Machine-learning estimates, not calculations

formula & theory & remark & work of separation [J/m^2] \\
\hline
orthorhombic ScGe2 (001)/orthorhombic AlGaN2 (010) [wurtzite (10-10)] & ML-predicted r²SCAN+rVV10 & this method failed a lab check: work of separation & 1.76 \\
Pm-3m NiAl(110) on R-3c InF3(01-12) & ML-predicted r²SCAN+rVV10 & this method failed a lab check: work of separation & 1.1 \\
tetragonal TiGa3 (112)/perovskite YScO3 (100) & ML-predicted r²SCAN+rVV10 & this method failed a lab check: work of separation & 1.49 \\
Fm-3m Co(111) on R-3m Sb2Te3(0001) & ML-predicted r²SCAN+rVV10 & this method failed a lab check: work of separation & 1.37 \\
monoclinic LaNbO4 (110)/hexagonal InGaO3 (0001) & ML-predicted r²SCAN+rVV10 & - & 1.59 \\
trigonal ZrTe2 (0001)/rhombohedral Th3N4 (01-15) & ML-predicted r²SCAN+rVV10 & this method failed a lab check: work of separation & 0.72 \\
cubic YH2 (110)/rosiaite-type PbSb2O6 (10-11) & ML-predicted r²SCAN+rVV10 & this method failed a lab check: work of separation & 2.57 \\
F-43m ErNiSb(110) on Ia-3 Tm2O3(110) & ML-predicted r²SCAN+rVV10 & - & 1.73 \\
half-Heusler LiZnP (110)/cubic SiGe (110) & ML-predicted r²SCAN+rVV10 & - & 2.11 \\
orthorhombic TlF3 (101)/rhombohedral NaYS2 (0001) & ML-predicted r²SCAN+rVV10 & - & 1.31 \\
Fd-3m CoCr2O4(100) on P4/nmm BiOF(001) & ML-predicted r²SCAN+rVV10 & - & 1.04 \\
Fm-3m Ar(100) on Pa-3 PtP2(100) & ML-predicted r²SCAN+rVV10 & - & 0.14 \\
bcc Mo (100)/orthorhombic CoB (110) & ML-predicted r²SCAN+rVV10 & - & 5.39 \\
trigonal NiTe2 (0001)/bcc Cr (110) & ML-predicted r²SCAN+rVV10 & - & 2.23 \\
P63/mmc Ti3SiC2(0001) on Pnma NaMgF3(010) & ML-predicted r²SCAN+rVV10 & this method failed a lab check: work of separation & 1.17 \\
wolframite NiWO4 (120)/hexagonal perovskite Ba5Nb4O15 (0001) & ML-predicted r²SCAN+rVV10 & - & 1.08 \\
AgMg (110) in contact with anatase-type TiO2 (001) & ML-predicted r²SCAN+rVV10 & this method failed a lab check: a work of adhesion's change between two substrates & 1.34 \\
cubic LaPb3 (110)/cubic FeRh (110) & ML-predicted r²SCAN+rVV10 & - & 1.95 \\
rhombohedral Sb2Te3 (0001)/cubic CsF (110) & ML-predicted r²SCAN+rVV10 & - & 0.21 \\
R-3m NaErS2(10-14) on Pm-3m CsPbCl3(110) & ML-predicted r²SCAN+rVV10 & - & 0.44 \\
cubic ZnGa2O4 (100)/2H-AgAlO2 (10-10) & ML-predicted r²SCAN+rVV10 & - & 0.96 \\
tetragonal CrO2 (110)/tetragonal MnO2 (110) & ML-predicted r²SCAN+rVV10 & this method failed a lab check: work of separation & 2.72 \\
Pm-3m FeNi3(110) on P63/m Ti3Se4(10-10) & ML-predicted r²SCAN+rVV10 & - & 2.63 \\
cubic DyH2 (111)/orthorhombic KO (110) & ML-predicted r²SCAN+rVV10 & this method failed a lab check: work of separation & 1.33 \\
Pnma SrNbO3(010) on P4/nmm SmSF(001) & ML-predicted r²SCAN+rVV10 & this method failed a lab check: work of separation & 1.86 \\
Al (111) in contact with W2C (111) & ML-predicted r²SCAN+rVV10 & this method has passed no lab check, and failed one on pairs that react & 3.24 \\
CaFe2O4-type SrY2O4 (001)/cubic SnTe (100) & ML-predicted r²SCAN+rVV10 & - & 0.74 \\
Au (001) in contact with Ta3N5 (110) & ML-predicted r²SCAN+rVV10 & this method failed its lab check & 1.11 \\
orthorhombic CuTe (001)/fcc Ac (110) & ML-predicted r²SCAN+rVV10 & - & 1.67 \\
CoAl (110) in contact with MgGa2O4 (001) & ML-predicted r²SCAN+rVV10 & this method failed a lab check: a work of adhesion's change between two substrates & 0.94 \\
Fd-3m Pd13Te3(100) on Fm-3m Al(100) & ML-predicted r²SCAN+rVV10 & - & 4.03 \\
cubic VH2 (110)/L12 ThRh3 (110) & ML-predicted r²SCAN+rVV10 & - & 4.34 \\